Estimates for ideal, clean interfaces

{"formula": "monoclinic Nb6C5(110)/tetragonal dicobalt boride (110) interface", "xc": "ML-r2SCAN+rVV10", "work of separation [J/m²]": 4.34}
{"formula": "silver(111) deposited on beryllium oxide (11−20) (wurtzite structure)", "xc": "ML-r2SCAN+rVV10", "remark": "this method failed a lab check: a work of adhesion's change between two substrates", "work of separation [J/m²]": 0.51}
{"formula": "L21 Co2FeAl(111)/cubic HoTl(111) interface", "xc": "ML-r2SCAN+rVV10", "work of separation [J/m²]": 3.41}
{"formula": "fcc copper(111)/cubic HfW2(111) interface", "xc": "ML-r2SCAN+rVV10", "work of separation [J/m²]": 4.19}
{"formula": "P63mc AlN(10-10) on Fm-3m K2PtCl6(100)", "xc": "ML-r2SCAN+rVV10", "work of separation [J/m²]": 0.56}
{"formula": "tetragonal cobalt distannide (101)/tetragonal copper aluminum diselenide (101) interface", "xc": "ML-r2SCAN+rVV10", "remark": "this method failed a lab check: work of separation", "work of separation [J/m²]": 0.68}
{"formula": "CsCl-type LiTl(110)/cubic Co2MnGa(100) interface", "xc": "ML-r2SCAN+rVV10", "work of separation [J/m²]": 2.36}
{"formula": "Fm-3m Fe3Al(100) on Fm-3m NaF(100)", "xc": "ML-r2SCAN+rVV10", "remark": "this method failed a lab check: work of separation", "work of separation [J/m²]": 0.62}
{"formula": "platinum(001) deposited on scandium disilicate (110) (thortveitite structure)", "xc": "ML-r2SCAN+rVV10", "remark": "this method failed a lab check: a work of adhesion's change between two substrates", "work of separation [J/m²]": 0.95}
{"formula": "C15 PrMg2(110)/rhombohedral Ca2PI(10-14) interface", "xc": "ML-r2SCAN+rVV10", "remark": "this method failed a lab check: work of separation", "work of separation [J/m²]": 0.94}
{"formula": "cubic TiRu(110)/hexagonal Y5Ge3(0001) interface", "xc": "ML-r2SCAN+rVV10", "work of separation [J/m²]": 3.02}
{"formula": "I4/mmm K2HgO2(001) on P4/nmm CaHI(001)", "xc": "ML-r2SCAN+rVV10", "work of separation [J/m²]": 0.18}
{"formula": "rock-salt PaAs(100)/hexagonal tungsten diselenide (0001) interface", "xc": "ML-r2SCAN+rVV10", "remark": "this method failed a lab check: work of separation", "work of separation [J/m²]": 0.53}
{"formula": "CsCl-type YbIn(110)/bcc molybdenum(111) interface", "xc": "ML-r2SCAN+rVV10", "work of separation [J/m²]": 2.63}
{"formula": "P6/mmm NbB2(10-11) on C2/m TaAs2(20-1)", "xc": "ML-r2SCAN+rVV10", "work of separation [J/m²]": 1.89}
{"formula": "Li(110) on NbC(001) (rock salt structure)", "xc": "ML-r2SCAN+rVV10", "remark": "this method has passed no lab check, and failed one on pairs that react", "work of separation [J/m²]": 1.74}